Estimates, from a fitted model

# ML-estimated highest zone-centre phonon frequency [cm⁻¹]
SrH2NClO3, 2815
V2CdO5, 940
Hg0.96Cu0.04C2N2, 2404
InH4NCl4 (I41/a), 2259
BaEu2Dy2H14, 1511
Y0.7Ca0.3Al2 (Fd-3m), 324
CdSe2Br (P21/c), 230
Ba2MgSeO6, 730
La2CCl2 (P-3m1), 481
Nd3NiAlS7, 460
Na3PO4, 1090
CaGd2NiO5, 747
SrAlO3 (P63/mmc), 687
Rb3CoCl5, 265
Pb0.79Sn0.21Te, 37.5
GaAs0.86P0.14, 348
Cs2NaMn(CeN)6, 527
RbC3, 2438
ZrCuO3, 739
TiFeBi0.41Sm0.59PbO6 (P4mm), 730
SrGdFeO4, 670
CsCuF3, 518
PbIn2Se2N2, 593
BaTe4Sb2, 163